Values estimated by a neural network

[ML-r2SCAN+rVV10] amorphous B76Si21Al3 oxynitride with 50% N (remark: a learned potential made the glass): elastic modulus (E) = 90 GPa
[ML-r2SCAN+rVV10 with HSE06 band edges] Cmcm YGe(010)/F-43m GaAs(110) interface (remark: this method failed a lab check): n-SBH = 0.89 eV
[ML-r²SCAN] amorphous Cu61Al17Ta22 (remark: a learned potential made the glass; the modulus is about 15% above a fully relaxed glass's): elastic modulus (E) = 119 GPa
[ML-r2SCAN with HSE06's shift] amorphous Hf0.83Zr0.17O1.455N0.364 (remark: a learned potential made the glass; this method failed a lab check): estimated optical band gap E_g from the Tauc plot = 3.84 eV
[ML-r2SCAN+rVV10 with HSE06 band edges] CdHgSeS (space group #160), Sc on the Cd site (remark: further charges may be stable): (0/+) donor level above the valence band = 0.65 eV
[ML-r²SCAN] Pd4Ag2Cu5Mn2Nd (space group #99): ΔE_f = -0.27 eV/atom
[ML-r2SCAN, quasi-harmonic to first order] CdMgCa3O5 (space group #1): r²SCAN orientation-averaged coefficient of linear thermal expansion at 300 K = 12.3 10⁻⁶/K
[ML-r2SCAN with hybrid band edges] LaO1.71Ca0.19/InP heterojunction (remark: a learned potential made the glass; this method failed a lab check): ΔE_c (La1O1.71Ca0.19 relative to InP) = 2.47 eV
[ML-HSE06 with spin–orbit coupling] Si0.34375Ge0.5625Sn0.09375/Zn0.1875Mg0.8125S0.875Se0.125 on GaAs(110) (remark: this method failed a lab check): E_v(Si0.34375Ge0.5625Sn0.09375) - E_v(Zn0.1875Mg0.8125S0.875Se0.125) = 2.49 eV
[ML-r²SCAN] Sc8OsSi7O28 (space group Cm): ΔE_f = -3.25 eV/atom
[ML-r2SCAN+rVV10] technetium(VII) fluoride (space group #2): conduction-band effective mass = 13.9 m_e
[ML-r²SCAN] NiTiB4 (space group #191): estimated E_gap = 0.00 eV
[ML-r2SCAN+rVV10 with HSE06 band edges] NpCuTlS3 (space group #63), Cu monovacancy (remark: further charges may be stable): (-/0) acceptor level above the valence band = 0.16 eV
[ML-r²SCAN] In17Ca2 (space group #166): intrinsic resistivity at 300 K = 43.7 μΩ cm
[ML-r²SCAN] Au6Ni4Co2Zn3La10 (space group #194): estimated E_gap = 0.00 eV
[ML-r²SCAN] amorphous W42Ni24B6P28 (remark: a learned potential made the glass): formation energy = -0.09 eV/atom
[ML-r2SCAN with hybrid band edges] AlLuO3/1L WS2 heterojunction (remark: a learned potential made the glass; this method failed a lab check): ΔE_c (AlLuO3 relative to WS2) = 2.50 eV
[ML-r²SCAN] Al5Cu6Ca3 (space group #71): rigidity modulus = 40.9 GPa
[ML-r²SCAN] BeKAsO4 (space group #82): m_h* = 5.6 m_e
[ML-r2SCAN+rVV10] amorphous Zr49N39Nb12 oxide (remark: a learned potential made the glass): gravimetric density = 4.68 g/cm3
[ML-r2SCAN+rVV10] amorphous (Bi2O3)0.55(La2O3)0.45 (remark: a learned potential made the glass): formation energy = -2.37 eV/atom
[ML-HSE06] magnesium metaborate (space group #97), Li in an interstitial position (remark: further charges may be stable): (0/+) donor level above the valence band = 6.91 eV
[ML-HSE06] Al2Cu2SeO3 (space group #5), Se monovacancy (remark: further charges may be stable): (-/0) acceptor level above the valence band = 1.93 eV
[ML-r²SCAN] Re4VTi3 (space group #139), (105) surface: surface energy per unit area = 3.31 J/m2